# Values estimated by a neural network for possibly hypothetical materials

When Ti0.79La0.21Ox glass is calculated with ML-r2SCAN+rVV10 (remark: a learned potential made the glass), the mass density (ρ) is 4.57 g/cm^3. When potassium hafnium oxynitride glass (K0.93Hf0.07O0.561N0.03) is calculated with ML-r2SCAN+rVV10 (remark: a learned potential made the glass), the mass density (ρ) is 3.35 g/cm^3. When amorphous Nb–Lu–Ti–O–N (22.5 at.% Nb, 8 at.% Lu, 5.8 at.% Ti, 31.9 at.% O and 31.9 at.% N) is calculated with ML-r2SCAN+rVV10 (remark: a learned potential made the glass), the mass density (ρ) is 6.06 g/cm^3. We ran ML-r2SCAN+rVV10 on amorphous Zr–W–Ta–O (18.2 at.% Zr, 9.3 at.% W, 2.4 at.% Ta and 70.1 at.% O) (remark: a learned potential made the glass) and found that its mass density (ρ) is 5.92 g/cm^3. We ran ML-r2SCAN+rVV10 on amorphous La65In21Ta14 oxide (remark: a learned potential made the glass) and found that its mass density (ρ) is 6.70 g/cm^3. When amorphous In59Zn29Si6Ni6 oxide is calculated with ML-r2SCAN+rVV10 (remark: a learned potential made the glass), the mass density (ρ) is 6.27 g/cm^3. When Ga0.65Se0.18Te0.17 glass is calculated with ML-r2SCAN+rVV10 (remark: a learned potential made the glass), the mass density (ρ) is 5.30 g/cm^3. When non-crystalline Co0.87Ti0.1B0.03 is calculated with ML-r²SCAN (remark: a learned potential made the glass), the mass density (ρ) is 8.33 g/cm^3. When amorphous Si8Te66Se26 is calculated with ML-r2SCAN+rVV10 (remark: a learned potential made the glass), the mass density (ρ) is 5.11 g/cm^3. We ran ML-r2SCAN+rVV10 on Te0.63Sb0.2Si0.12Ag0.05 glass (remark: a learned potential made the glass) and found that its mass density (ρ) is 5.50 g/cm^3. When Si0.72Al0.16Na0.12O1.74 glass is calculated with ML-r2SCAN+rVV10 (remark: a learned potential made the glass), the mass density (ρ) is 2.31 g/cm^3. We ran ML-r2SCAN+rVV10 on amorphous Si44Al35Pt21 oxynitride with 31% N (remark: a learned potential made the glass) and found that its mass density (ρ) is 4.24 g/cm^3.